Estimates, from a fitted model

For each compound: ML-estimated total thermal conductivity [W/(m K)]; ML-estimated Debye temperature [kelvin]
Cu3TaS3.66Se0.34 is 2.89 260
Hf3Sb4Pt3 is 2.43 250
C0.7N0.3 is 30.6 420
silver gallium selenide AgGa5Se8 is 1.64 230
Sc0.94Yb0.06BO3 is 15.4 670
VNiRu intermetallic is 23.4 440
CeVRuO is 4.93 290
Ba0.45Nb2.55Ni1.005S6 is 1.77 340
K3SbTe4 is 0.73 120
terbium cerium telluride Tb0.1Ce0.9Te1.85 is 3.52 200
LaTiZnWN5 is 3.75 430
RbGaO2 is 4.24 340
SiPb2O6 is 8.2 380
ordered KAg2PSe0.5S4.5 is 0.391 210
BaGeN2 (Pna21, orthorhombic) is 5.7 360
iron cobalt vanadium selenide Fe0.297Co0.033VSe2 is 2.27 260
cerium manganese phosphide Ce4Mn2P5 is 2.57 310
aluminum indium arsenide Al0.52In0.48As is 8.0 300
PtTlAs3S6 (P31c) is 0.98 180
LaNi4Sb12 is 10.8 270
ordered Ba1.5Ca4.5Ge3N4 is 2.94 340
FeCoOF4 is 3.47 400
zinc cobalt rhodium oxide ZnCo0.6Rh1.4O4 is 6.2 430
RbY(WO4)2 is 2.81 320